{"formula": "BeHgMo4S12(010) slab", "sg": "No. 35", "case": "from the bulk band edges", "xc": "ML-r²SCAN", "ionisation energy [eV]": 5.66}